## Ba0.5Pb0.5HfO3/LaScO3 heterostructure grown on KNbO3(001)
an ML model of a dielectric-dependent hybrid + SOC results
remark: this method failed a lab check
CBO (LaScO3 relative to Ba0.5Pb0.5HfO3): 1.92 eV

## tetragonal GeS3 (P-42_1m, No. 113)
ML-DFT-HSE06 results
high-frequency relative permittivity: 4.92

## non-crystalline tin hafnium oxide (Sn0.62Hf0.38O2)
ML-r2SCAN+rVV10 results
remark: a learned potential made the glass
ρ: 7.63 g/cm^3

## GdAgSe2 (P63/mmc), (10-10) surface, from the bulk band edges
ML-DFT-r2SCAN results
ionization potential (IP): 5.69 eV